Q: What does ML-r2SCAN with spin–orbit coupling give for SrMg2SO6 (C2/c)?
A: The spin splitting of the valence band is 0.00 meV.